trigonal SrCa$_{2}$Y$_{2}$Mg$_{12}$Au$_{2}$ (P3m1, No. 156); ML-DFT-r2SCAN; mean sound speed: 2.7 km/s
La3Y12Sc3Nb3Ru (P31m); ML-DFT-r2SCAN; mean sound speed: 2.4 km/s
monoclinic C$_{12}$H$_{24}$I$_{2}$CaN$_{6}$S$_{7}$ (C2, No. 5); ML-r2SCAN+rVV10; mean sound speed: 1.8 km/s
tetragonal YInZn$_{4}$ (P4/mmm, No. 123); ML-DFT-r2SCAN; mean sound speed: 2.5 km/s
Cr3V(PO4)4 (Pm); ML-r2SCAN+U; mean sound speed: 4.6 km/s
Sr16LaY16Mg7 (I-42m); ML-DFT-r2SCAN; mean sound speed: 2.2 km/s
orthorhombic Mn$_{5}$F (Cmmm, No. 65); ML-DFT-r2SCAN; mean sound speed: 3.1 km/s
In₄Cu₂NiIrPd₄ (Cmc2₁, #36); ML-DFT-r2SCAN; mean sound speed: 2.2 km/s
tetragonal Ba$_{2}$RhIr$_{3}$Si$_{4}$ (P-4m2, No. 115); ML-DFT-r2SCAN; mean sound speed: 2.7 km/s
rhombohedral ZnGa$_{16}$CoAg$_{12}$ (R-3, No. 148); ML-DFT-r2SCAN; mean sound speed: 1.9 km/s
rhombohedral YIrGe (R3m, No. 160); ML-DFT-r2SCAN; mean sound speed: 2.5 km/s
triclinic Ti$_{2}$Al$_{4}$Zn$_{3}$O$_{13}$ (P-1, No. 2); ML-DFT-r2SCAN; mean sound speed: 4.8 km/s
hexagonal Laves phase HoMg$_{2}$; ML-DFT-r2SCAN; mean sound speed: 2.6 km/s
Sr3SnSe4 (Pmm2); ML-r2SCAN+rVV10; mean sound speed: 2.6 km/s
Sc2NiIr3In4 (P-4m2); ML-DFT-r2SCAN; mean sound speed: 1.8 km/s
tetragonal Ca$_{3}$Si$_{2}$B$_{2}$ (I4/mmm, No. 139); ML-DFT-r2SCAN; mean sound speed: 4.9 km/s